Estimates, from a fitted model

For each compound: ML-estimated E_g [eV]; ML-estimated Debye θ [K]; ML-estimated volume per atom [Å³/atom]
Mn0.59Zn0.41SiN2 | 3.71 702 10.7
GdO2H | 5.68 371 11.4
SrBi5.82La0.18V4O20 | 2.56 295 14.6
EuHgZrS4 | 1.84 218 24
CdLi2HfS4 | 2.92 245 21
VBi12O20 | 3.00 235 16.0
Cd3GeO2(AsO4)2 | 3.74 352 13.1
Ag0.75Rb0.25S | 1.83 175 24
HfSe5Sb2 | 0.94 183 26
RbCeSe3Hg | 2.05 150 31
Ga1.43Sb0.57Se0.15 | 0.66 227 24
Cs5As5S12 | 2.45 142 31
O2Pb2Sb2Se3 | 0.91 177 23
SrBe2Si2O7 | 7.82 654 10.8
CsNi2B3O7 | 3.69 402 12.7
Rb2Hf2Hg3O8 | 3.29 204 17.4